# Surrogate-model predictions for possibly hypothetical materials

V₄Cr₅In (space group P4/mmm) was studied in ML-r2SCAN meta-GGA, where its A^U equals 0.25.
ScZn₃CoSnPd₂ (space group R3̄m) was studied in ML-r2SCAN meta-GGA, where its A^U equals 1.8.
N₅InPb₃ (space group P6₃/mcm) was studied in ML-r2SCAN meta-GGA, where its A^U equals 1.8.
CaBiVO₅ (space group Pbcn) was studied in ML-r2SCAN+U, where its A^U equals 0.7.
Ba3MgO4 (space group Cmmm) was studied in ML-r2SCAN meta-GGA, where its A^U equals 0.5.
SrZrTeO₆ (space group P312) was studied in ML-r2SCAN+U, where its A^U equals 1.2.
Mo₂ReAsTe₃ (space group P1̄) was studied in ML-r2SCAN meta-GGA, where its A^U equals 2.6.
Within ML-r2SCAN meta-GGA, Dy3Ru2Ge3 (space group Cmcm) is found to have an A^U of 0.18.
Zr₂Ge₅ (space group C2/m) was studied in ML-r2SCAN meta-GGA, where its A^U equals 0.3.
Zr₉Cu₂Se₈S (space group P3̄m1) was studied in ML-r2SCAN+rVV10, where its A^U equals 0.7.
Ba₂CuAgP₄ (space group Cmcm) was studied in ML-r2SCAN+rVV10, where its A^U equals 0.4.
Zr₂BN (space group P4/mmm) was studied in ML-r2SCAN meta-GGA, where its A^U equals 0.11.
Ca₁₁Si₇ (space group Fm3̄m) was studied in ML-r2SCAN meta-GGA, where its A^U equals 0.18.
Within ML-r2SCAN meta-GGA, La₃In₆Ni₈Ge₄ (space group P6̄m2) is found to have an A^U of 0.14.
Within ML-r2SCAN meta-GGA, Al₂MnB₂ (space group Immm) is found to have an A^U of 0.7.
Hf₂Pt₂InGe (space group I4̄2d) was studied in ML-r2SCAN meta-GGA, where its A^U equals 0.17.
LiSr₄Sb₃O₁₂ (space group P2₁/c) was studied in ML-r2SCAN meta-GGA, where its A^U equals 0.17.
Tb₂LuAu (space group Ama2) was studied in ML-r2SCAN meta-GGA, where its A^U equals 0.3.
C₆H₆CdN₈O₄ (space group C2/c) was studied in ML-r2SCAN+rVV10, where its A^U equals 4.
Within ML-r2SCAN meta-GGA, Hf₂Sc₉Cr₄Ni₆Ge₃ (space group P3̄1m) is found to have an A^U of 0.14.
Within ML-r2SCAN meta-GGA, SmMgAsO (space group I4/m) is found to have an A^U of 0.6.
Within ML-r2SCAN meta-GGA, Ag4Cu (space group I4/m) is found to have an A^U of 2.1.
Y3NbAl2Fe17 (space group Pnma) was studied in ML-r2SCAN meta-GGA, where its A^U equals 0.15.
Within ML-r2SCAN meta-GGA, TaW₄C₅ (space group P6₃/mmc) is found to have an A^U of 0.14.
Within ML-r2SCAN meta-GGA, Pt₆IrSn₂ (space group P6̄2m) is found to have an A^U of 0.7.
Within ML-r2SCAN meta-GGA, Ir₄CuTa₅ (space group P4/mmm) is found to have an A^U of 0.8.
Within ML-r2SCAN meta-GGA, Sr₈Y₃Ga₉Si₈ (space group P6₃/mcm) is found to have an A^U of 0.08.
Zr₃Al₃CoNiAu (space group R3m) was studied in ML-r2SCAN meta-GGA, where its A^U equals 0.24.
Ca3PrNi4P2S3 (space group P321) was studied in ML-r2SCAN meta-GGA, where its A^U equals 0.15.
Within ML-r2SCAN+rVV10, Rh₁₂H₁₆NiO₂S₈ (space group Imm2) is found to have an A^U of 0.5.
Within ML-r2SCAN meta-GGA, Ta₇S₁₂ (space group P1̄) is found to have an A^U of 1.2.
Within ML-r2SCAN meta-GGA, TiPdMg₄ (space group P6/mmm) is found to have an A^U of 1.3.